Surrogate-model predictions (not calculations)

With ML-HSE06 on a learned potential's paths, we obtain for Co vacancy migration in CoRh2O4 (cobalt rhodium oxide) in Imma (ion charge: 2, path: the easiest) a migration barrier of 0.68 eV.
Calculations on Se vacancy migration in ZrSe2S in P2_1/m (ion charge: 2, path: the easiest) with ML-HSE06 on a learned potential's paths yield a migration barrier of 1.08 eV.
With ML-HSE06 on a learned potential's paths, we obtain for Y vacancy migration in Sr3Y6Po2S16 in R-3m (ion charge: 1, path: the easiest) a migration barrier of 1.53 eV.
Calculations on O vacancy migration in HfTi5O6 in P-62m (path: the easiest) with ML-r²SCAN+U on a learned potential's paths yield a migration barrier of 3.08 eV.
Calculations on Ag vacancy migration in chalcopyrite silver indium ditelluride (ion charge: 1, path: the easiest) with ML-HSE06 on a learned potential's paths yield a migration barrier of 0.75 eV.
With ML-r²SCAN on a learned potential's paths, we obtain for O vacancy migration in Cu2Nb5O9 in P4/mmm (path: the easiest) a migration barrier of 1.00 eV.
With ML-r²SCAN on a learned potential's paths, we obtain for Cu vacancy migration in CuBiSe2 in I-42d (path: the easiest) a migration barrier of 0.71 eV.
Calculations on O vacancy migration in BaCd2O3 in Imm2 (ion charge: -2, path: the easiest) with ML-r²SCAN on a learned potential's paths yield a migration barrier of 0.77 eV.
With ML-r²SCAN on a learned potential's paths, we obtain for Sr vacancy migration in Sr2CdAsP in Cmc2_1 (ion charge: 2, path: the easiest) a migration barrier of 1.08 eV.
With ML-r²SCAN on a learned potential's paths, we obtain for Sr migration by the interstitial mechanism in Sr8Mo2O13 in Fm-3m (charge: 2, path: the easiest) a migration barrier of 1.15 eV.
With ML-r²SCAN on a learned potential's paths, we obtain for Se_{i} diffusion in ScSe (scandium monoselenide) in Fm-3m (path: the easiest) a migration barrier of 0.14 eV.
Calculations on Li_{i} diffusion in LiAlSe2 (lithium aluminum diselenide) in I-42d (ion charge: 1, path: the easiest) with ML-r²SCAN on a learned potential's paths yield a migration barrier of 0.36 eV.
With ML-HSE06 on a learned potential's paths, we obtain for Sr vacancy migration in SrTa2CdO7 in P2/m (ion charge: 2, path: the easiest) a migration barrier of 3.55 eV.
With ML-r²SCAN on a learned potential's paths, we obtain for O vacancy migration in Sb2P5O16 in Pc (ion charge: 2, path: the easiest) a migration barrier of 0.79 eV.
Calculations on Rh vacancy migration in Rh2CrSn in I4/mmm (path: the easiest) with ML-r²SCAN on a learned potential's paths yield a migration barrier of 2.25 eV.
With ML-HSE06 on a learned potential's paths, we obtain for Ge vacancy migration in MgGeS2 in R-3m (ion charge: 1, path: the easiest) a migration barrier of 1.06 eV.